Estimated by a model fitted to DFT

| Crystal | Space group | Case | Theory | Remark | Result |
|---|---|---|---|---|---|
| α-Al2O3 | R-3c | interstitial Ni and an interstitial Cr atom side by side | ML-estimated HSE06 | shallow levels aren't counted | thermodynamic 0/-1 level above the valence band 7.38 eV |
| B4 ZnO | - | complex of substitutional Al on the Zn site and Si at a site normally held by O at nearest-neighbour separation | surrogate HSE06 | shallow levels aren't counted | location of ε(+5/+3) above the valence band edge 0.19 eV |
| silicon | - | one Pt atom in place of a host Si atom immediately neighbouring Mg at a site normally held by Si | estimated HSE06 | shallow levels aren't counted | ε(-1/-2) − E_V 1.13 eV |
| SiGe, ordered as zinc blende (the real alloy is random) | - | single O interstitial and Ag substituting for Si on neighbouring sites | ML-HSE06 | shallow levels aren't counted | thermodynamic 0/-1 level above the valence band 0.41 eV |
| wurtzite BeO | P63mc | interstitial Li paired with the Mo_Be substitutional defect at nearest-neighbour distance | ML-estimated HSE06 | shallow levels aren't counted | +2/+1 ionization level above the VBM 4.54 eV |
| h-BN | P63/mmc | As on B's site next to interstitial K | surrogate HSE06 | shallow levels aren't counted | ε(+2/+1) referenced to the valence band edge 1.5 eV |
| monoclinic HfO2 | P21/c | Ba on Hf's site next to Sr on Hf's site | ML-estimated HSE06 | shallow levels aren't counted | ε(-2/-4) − E_V 2.27 eV |
| α-quartz SiO2 | P3221 | copper at a silicon site next to a Na_i interstitial | ML-HSE06 | shallow levels aren't counted | energy of the 0/-1 transition above the valence band top 2.34 eV |
| wurtzite AlN | P63mc | complex of the C_Al substitutional defect and the Si-on-Al substitution at nearest-neighbour separation | ML-estimated HSE06 | shallow levels aren't counted | ε(0/-1) − E_V 4.52 eV |
| monoclinic ZrO2 | - | Ge on Zr's site next to S on O's site | surrogate HSE06 | shallow levels aren't counted | 0/-2 charge-state transition energy above the VBM 4.09 eV |
| hexagonal La2O3 | - | S substituting for O adjacent to Al on the La sublattice | surrogate HSE06 | shallow levels aren't counted | thermodynamic charge transition level (+8/+6) from the valence band 0.47 eV |
| Hf0.5Zr0.5O2 in hafnia's polar orthorhombic form, with Hf and Zr in alternate (001) planes | - | Ba on Zr's site next to Zr on O's site | ML-estimated HSE06 | shallow levels aren't counted | ε(-1/-2) − E_V 4.14 eV |
| cubic Y2O3 | Ia-3 | Ca_Y-Na_Y complex | estimated HSE06 | shallow levels aren't counted | transition level for 0/-1 relative to the VBM 0.88 eV |
| bixbyite In2O3 | - | As_In substitution next to molybdenum replacing an indium atom | ML-estimated HSE06 | shallow levels aren't counted | thermodynamic +2/+1 level above the valence band 2.44 eV |
| 4H-SiC | - | P in place of one Si atom paired with a Fe interstitial | ML-predicted HSE06 | shallow levels aren't counted | transition level for +2/+1 relative to the VBM 1.54 eV |
| diamond | - | first-neighbour pair formed by interstitial Cr and a single Bi atom replacing C | ML-estimated HSE06 | shallow levels aren't counted | +2/+1 level relative to the VBM 1.31 eV |